Machine-learning estimates, not calculations

Within ML-r²SCAN+rVV10, PdGa(100) (P213) grown on Hf(10-11) (P63/mmc) is found to have a separation work of 3.3 J/m².

BaCeO3(001) (Pnma) grown on AlSb(110) (F-43m) was studied in ML-r²SCAN+rVV10, where its separation work equals 1.6 J/m².